Machine-learning estimates, not calculations

HfZrO4 (Pc), La_Zr-O_i complex, an ordered alloy
functional: estimated HSE06
remark: shallow levels aren't counted
depth of the +2/+1 level below the CBM: 4.93 eV

monoclinic HfO2, substitutional aluminum on the hafnium sublattice next to phosphorus in place of one hafnium atom
functional: estimated HSE06
remark: shallow levels aren't counted
depth of the +2/+1 level below the CBM: 5.24 eV

silicon, complex of S replacing a Si atom and a Cu atom at an interstitial site
functional: estimated HSE06
remark: shallow levels aren't counted
+1/0 transition level relative to the CBM (downward): 0.31 eV

4H-SiC (P63mc), nearest-neighbor pair of a Te atom occupying a Si site and Cl at a C site
functional: ML-HSE06
remark: shallow levels aren't counted
+1/0 transition level relative to the CBM (downward): 0.55 eV

ZrSiO4 (I41/amd), K on Zr's site next to Sc on Zr's site
functional: surrogate HSE06
remark: shallow levels aren't counted
-3/-4 thermodynamic level below the CBM: 4.13 eV

bulk 2H-MoS2, Y-on-Mo substitution and substitutional Ge on the Mo site side by side
functional: surrogate HSE06
remark: shallow levels aren't counted
-2/-3 transition level relative to the CBM (downward): 0.38 eV

C (Fd-3m), Cl atom occupying a C site paired with Si at a C site
functional: ML-predicted HSE06
remark: shallow levels aren't counted
E_C − ε(+3/+2): 4.28 eV

InGaZnO4 (P2/m), Fe_i interstitial beside S at an O site, an ordered alloy
functional: ML-predicted HSE06
remark: shallow levels aren't counted
+5/+4 thermodynamic level below the CBM: 2.59 eV

α-Al2O3 (R-3c), complex of Ag substituting for Al and a Ca atom occupying an Al site
functional: ML-predicted HSE06
remark: shallow levels aren't counted
distance of the +1/0 level below the conduction band: 7.36 eV

rock-salt MgO, Co_i-Mn_i complex
functional: ML-HSE06
remark: shallow levels aren't counted
distance of the +2/+1 level below the conduction band: 2.39 eV

h-BN (P63/mmc), Al_B-Ta_B complex
functional: surrogate HSE06
remark: shallow levels aren't counted
depth of the +2/+1 level below the CBM: 3.36 eV

rhombohedral LaAlO3 (R-3c), complex of C in place of one Al atom and a Fe atom at an interstitial site
functional: ML-HSE06
remark: shallow levels aren't counted
distance of the +4/+3 level below the conduction band: 4.1 eV

zinc-blende InP, Se_P-Mn_i pair
functional: ML-HSE06
remark: shallow levels aren't counted
ε(+3/+2) measured down from the conduction band edge: 1.3 eV

bulk 2H-WSe2, nearest-neighbor pair of a Li atom at an interstitial site and Be in place of one W atom
functional: ML-HSE06
remark: shallow levels aren't counted
ε(0/-1) measured down from the conduction band edge: 1.32 eV

alpha-GaN, Mn_Ga-Sr_Ga complex
functional: ML-estimated HSE06
remark: shallow levels aren't counted
E_C − ε(+1/0): 2.35 eV